Task: estimate the ML-r2SCAN+rVV10 result for a dilute Si impurity in elemental phosphorus (P) (space group Cmce).
Answer: solution enthalpy referenced to the pure solute element 0.72 eV

Task: estimate the ML-r2SCAN+rVV10 result for the (0001) surface of In2S3 (space group R32).
Answer: ionization energy 6.67 eV

Q: What does ML-r²SCAN give for the (-111) surface of Cu3(VO4)2 (space group P-1) (from the bulk band edges)?
A: The ionization energy is 6.80 eV.

Task: estimate the ML-HSE06 result for NdK3As2S8 (space group C2/c) (remark: 4f levels left out).
Answer: predicted E$_{g}$ 2.75 eV

Q: What does ML-r2SCAN+rVV10 give for BaCa$_{3}$Mg$_{2}$Br$_{9}$Cl$_{3}$ (space group Pca2$_{1}$)?
A: The m$_{e}$* is 0.43 m₀.

Q: What does ML-r2SCAN with HSE06's shift give for amorphous Si64Mo23B13 oxide (remark: a learned potential made the glass; this method failed a lab check)?
A: The predicted Tauc bandgap E$_{g}$ is 4.55 eV.

Task: estimate the ML-HSE06 result for Pm$_\text{Pb}$ in plumbous oxide (PbO) (space group Pbcm) (remark: further charges may be stable; 4f levels left out).
Answer: (0/1+) donor level above the valence band 3.02 eV

Task: estimate the ML-r²SCAN result for Ba$_{2}$Hg(BO$_{3}$)$_{2}$ (space group Cm).
Answer: m$_{h}$* 3.08 m₀

Q: What does ML-r2SCAN+rVV10 give for CdTe (100) [F$\bar{4}$3m]/KErTe$_{2}$ (10$\bar{1}$4) [R$\bar{3}$m] (remark: this method failed a lab check)?
A: The interfacial work of separation is 0.51 J/m².

Q: What does ML-HSEsol give for Ra$_{3}$V$_{2}$O$_{8}$ (space group Pmc2$_{1}$)?
A: The predicted E$_{g}$ is 5.41 eV.

Q: What does an ML model of a dielectric-dependent hybrid+SOC give for the LaLu$_{0.75}$In$_{0.25}$O$_{3}$/LaScO$_{3}$ heterojunction, strained to SrSnO$_{3}$ (001) (remark: this method failed a lab check)?
A: The band offset CBM(LaScO$_{3}$) − CBM(LaIn$_{0.25}$Lu$_{0.75}$O$_{3}$) is -0.33 eV.

Q: What does ML-r²SCAN give for an amorphous SiO$_{2}$/HfO$_{2}$ gate stack with 50% Li–50% Ta oxide dipole layer (remark: a learned potential made the glass; this method failed a lab check; the HfO2 is largely crystalline)?
A: The Vth change is -0.634 V.

Task: estimate the ML-r²SCAN result for a MnCoSi contact to Ge (110).
Answer: interfacial energy per unit area (γ$_{int}$) 2.41 J/m²

Q: What does ML-r2SCAN+rVV10 with HSE06 band edges give for Cm AlGa3N4(010) [wurtzite (11-20)] on P-3m1 CaZn2P2(0001)?
A: The band offset VBM(AlGa$_{3}$N$_{4}$) − VBM(CaZn$_{2}$P$_{2}$) is -1.56 eV.

Q: What does ML-r²SCAN give for CaCu$_{2}$Au$_{4}$ (space group I4/mmm)?
A: The plasma frequency is 5.39 eV.

Task: estimate the ML-HSE06 result for the (01-12) surface of Gd6WO12 (space group R-3) (from the bulk band edges).
Answer: ionization energy 5.76 eV

Task: estimate the ML-HSE06, on the structure from r2SCAN+U result for Sc2V2O7 (space group Fd-3m).
Answer: electronic dielectric constant 5.89

Q: What does ML-r2SCAN+D3 give for amorphous Si$_{8}$Te$_{70}$Se$_{22}$ (remark: a learned potential made the glass)?
A: The predicted E$_{gap}$ (excl. tail states) is 1.01 eV.

Task: estimate the ML-HSE06 result for Mg$_{5}$Mn$_{5}$Ir$_{3}$Rh$_{2}$O$_{30}$ (space group P31m).
Answer: electronic dielectric constant 8.6

Task: estimate the ML-r2SCAN with hybrid band edges result for the 1L MoS$_{2}$–a-Be$_{0.6}$Hf$_{0.4}$O$_{1.4}$ interface (remark: a learned potential made the glass; this method failed a lab check).
Answer: conduction band offset (CBO, Be$_{0.6}$Hf$_{0.4}$O$_{1.4}$ relative to MoS$_{2}$) 2.95 eV

Task: estimate the ML-r²SCAN result for BiPdSbO$_{6}$ (space group P$\bar{3}$1c).
Answer: m$_{e}$* 1.07 m₀

Task: estimate the ML-r²SCAN result for Vac$_\text{Au}$[0] in HfAu$_{3}$ (space group Cmm2) (Au-rich chemical potentials).
Answer: formation energy E$_{f}$ 1.11 eV

Q: What does ML-r²SCAN give for the (1 1 0) facet of Cu$_{2}$HgTiTe$_{4}$ (space group P$\bar{4}$2m)?
A: The ionization energy is 4.91 eV.

Q: What does ML-r2SCAN+U give for the (010) surface of CaFeO(AsO4) (space group P-1)?
A: The ionization energy is 6.64 eV.

Q: What does ML-r²SCAN give for the (0 2 1) facet of TiGaAl$_{4}$ (space group Cmc2$_{1}$)?
A: The specific surface energy is 1.22 J/m².

Q: What does ML-r²SCAN give for Ca2In on InAs(001)?
A: The interfacial energy per unit area (γ$_{int}$) is -1.26 J/m².

Q: What does ML-HSE06 give for the (1 0 1) facet of C$_{5}$H$_{5}$O$_{3}$N (space group P$\bar{1}$) (from the bulk band edges)?
A: The ionization energy is 6.91 eV.

Task: estimate the ML-r2SCAN with hybrid band edges result for the InAs–a-Ga$_{0.6}$Hf$_{0.4}$O$_{1.7}$ interface (remark: a learned potential made the glass; this method failed a lab check).
Answer: conduction band offset (CBO, Ga$_{0.6}$Hf$_{0.4}$O$_{1.7}$ relative to InAs) 2.29 eV

Task: estimate the ML-r2SCAN+rVV10 result for amorphous Ge63Al26B11 oxide (remark: a learned potential made the glass).
Answer: formation energy -2.12 eV per atom

Task: estimate the ML-r2SCAN+rVV10 with HSE06 band edges result for GdGaO$_{3}$ (100) [Pnma] with a Mo (110) [Im$\bar{3}$m] overlayer (remark: this method failed a lab check; 4f levels left out).
Answer: n-SBH 1.79 eV

Task: estimate the ML-HSE06+SOC result for Al0.5625Ga0.4375As0.625Sb0.375/AlAs0.5Sb0.5 on GaAs(001) (remark: this method failed a lab check).
Answer: band offset CBM(AlAs$_{0.5}$Sb$_{0.5}$) − CBM(Al$_{0.5625}$Ga$_{0.4375}$As$_{0.625}$Sb$_{0.375}$) -0.27 eV

Task: estimate the ML-r²SCAN result for the (10-3) surface of Ba6Ta2O11 (space group P1).
Answer: specific surface energy 0.79 J/m²